# Approximate values from a learned model for materials that may not exist (not simulated directly)

| formula | space group | system | theory | result |
|---|---|---|---|---|
| MgHg2Se3 | Pc | - | ML-DD-RSH-CAM with spin-orbit coupling | predicted band gap 1.3 eV |
| tetragonal Ni3SiSb | #129 | (001) slab | ML-DFT-r2SCAN | work function 4.7 eV |